# Surrogate-model predictions for possibly hypothetical materials

With ML-DFT-r2SCAN, we obtain for Pd4LaSe2 (P42/mnm) an elastic tensor component C12 of 103 GPa.